YLi<sub>2</sub>CsF<sub>6</sub> [#146]; ML-r²SCAN; hole effective mass m<sub>h</sub>* 15.8 mₑ
amorphous Se-Sb-Ge (21 at.% Sb and 15 at.% Ge, balance Se); ML-r2SCAN with HSE06's shift (remark: a learned potential made the glass; this method failed a lab check); predicted Tauc gap 1.64 eV
CaGeO3 [I41/a], Li on Ca's site, in the growth that favours it most; ML-r2SCAN with HSE06 band edges (remark: further charges may be stable); midgap formation energy 1.07 eV
ordered Si<sub>0.5</sub>Sn<sub>0.5</sub>O<sub>2</sub> [#65], Sn_Si–Si_Sn double antisite, charge: 0; ML-r²SCAN; swap energy ΔE<sub>swap</sub> for two nearby atoms -0.27 eV
CdSiSbP [#24], V<sub>Sb</sub> (q = 0), Sb-rich chemical potentials; ML-r²SCAN; formation enthalpy 2.01 eV
La2Ag3AuIn4 [P-4m2]; ML-r²SCAN; heat of formation -0.45 eV per atom
Co<sub>2</sub>CsP<sub>2</sub> [#12]; ML-r²SCAN; shear modulus G 34.7 GPa
C<sub>20</sub>H<sub>13</sub>Cl<sub>2</sub>N<sub>3</sub> (001) surface [#2], from the bulk band edges; ML-r2SCAN+rVV10; ionization potential (IP) 5.41 eV
TaNi<sub>2</sub>(110) on top of CaSi<sub>2</sub>(110) (Fm-3m); ML-r2SCAN+rVV10 (remark: this method failed a lab check); work of separation per unit area 3.02 J/m2
trivanadium tetrasulfide [#1]; ML-r²SCAN; unscreened plasma frequency 0.27 eV
HfGe2 on BeTe(110); ML-r²SCAN; interfacial energy σ 0.64 J/m2
Li2O [Fm-3m], Mg on Li's site; ML-r2SCAN with HSE06 band edges (remark: further charges may be stable); donor level (+1/0) above E<sub>v</sub> 6.17 eV
Cu<sub>3</sub>LaGe<sub>2</sub> [#191]; ML-r²SCAN; predicted E<sub>g</sub> 0.00 eV
CuHg3AlO5 [P1]; ML-r²SCAN; isotropic average of the lattice thermal conductivity tensor at 300 K without isotopic disorder (phonon Boltzmann equation, r2SCAN meta-GGA) 2.72 W/(m K)
Pt(110) on top of ZnO(10-10), lattice match 2; ML-r2SCAN+rVV10 with HSE06 band edges (remark: this method failed a lab check); n-type SBH 0.59 eV
AgW on amorphous Al2O3; ML-r²SCAN (remark: a learned potential made the glass); unrelaxed W<sub>ad</sub> 0.75 J/m2
interface of In<sub>0.5</sub>Al<sub>0.5</sub>As with In<sub>0.8125</sub>Ga<sub>0.1875</sub>As on a (001) GaSb substrate; ML-HSE06 + SOC (remark: this method failed a lab check); valence band offset E<sub>v</sub>(In<sub>0.5</sub>Al<sub>0.5</sub>As) − E<sub>v</sub>(In<sub>0.8125</sub>Ga<sub>0.1875</sub>As) -0.16 eV
amorphous Ge93Sr7 oxide; ML-r²SCAN (remark: a learned potential made the glass); predicted band gap (tail states included) 3.52 eV
Al<sub>4</sub>IrCu<sub>2</sub>La [#166]; ML-r²SCAN; heat of formation -0.57 eV per atom
amorphous Te-Sb-Ge-Ag (20 at.% Sb, 14 at.% Ge and 11 at.% Ag, balance Te); ML-r2SCAN+rVV10 (remark: a learned potential made the glass); elastic modulus 25.7 GPa
Cu<sub>2</sub>Li<sub>5</sub>Ge<sub>2</sub> [#164]; ML-r²SCAN; unscreened plasma frequency 4.65 eV
amorphous In<sub>3</sub>Te<sub>3</sub>Se<sub>4</sub>; ML-r2SCAN+rVV10 (remark: a learned potential made the glass); mass density 5.55 g/cm3
largely disordered BaZr in contact with a-Al<sub>2</sub>O<sub>3</sub>, with 7 O/nm² at the interface; ML-r²SCAN (remark: a learned potential made the glass); unrelaxed W<sub>ad</sub> 2.48 J/m2
RhNiBaP<sub>2</sub> [#119]; ML-r²SCAN; unscreened plasma frequency 4.25 eV
CoAl(110) on LiCl(001) (rock salt structure); ML-r2SCAN+rVV10 (remark: this method failed a lab check); interface separation energy 0.30 J/m2
WTiPtO<sub>5</sub> [#62]; ML-r2SCAN+U, with HSE06's ε∞; static relative permittivity 19.7
interface of Si<sub>0.59375</sub>Ge<sub>0.40625</sub> with Si<sub>0.125</sub>Ge<sub>0.875</sub> on a (001) Si<sub>0.75</sub>Ge<sub>0.25</sub> substrate; ML-HSE06 + SOC (remark: this method failed a lab check); conduction band offset E<sub>c</sub>(Si<sub>0.125</sub>Ge<sub>0.875</sub>) − E<sub>c</sub>(Si<sub>0.59375</sub>Ge<sub>0.40625</sub>) 0.19 eV
MoIr in contact with a-HfSiO<sub>4</sub>, with 2 O/nm² at the interface; ML-r²SCAN (remark: a learned potential made the glass); unrelaxed W<sub>ad</sub> 1.61 J/m2
Hf<sub>3</sub>O<sub>3</sub>N<sub>2</sub> [#63]; ML-r²SCAN; isotropic average of the lattice thermal conductivity tensor at 300 K without isotopic disorder (phonon Boltzmann equation, r2SCAN meta-GGA) 15.8 W/(m K)
Ru<sub>8</sub>Mg<sub>7</sub>La<sub>12</sub>Ba [#29]; ML-r²SCAN; heat of formation -0.24 eV per atom
Cu<sub>2</sub>CdSnTe<sub>4</sub>(001) grown on Zr<sub>2</sub>N<sub>2</sub>S(0001); ML-r2SCAN+rVV10 with HSE06 band edges; valence band offset E<sub>v</sub>(Cu<sub>2</sub>CdSnTe<sub>4</sub>) − E<sub>v</sub>(Zr<sub>2</sub>N<sub>2</sub>S) 0.91 eV
sodium scandium diphosphate (11-1) surface [#14], from the bulk band edges; ML-HSE; ionization potential (IP) 8.76 eV